Learned estimates of DFT results for known or invented materials

Compound, Space group, Theory, Interband ε2 at 5 eV
HfOsPtSn2Zr11, "P4/mmm, tetragonal", ML-r2SCAN meta-GGA, 10.0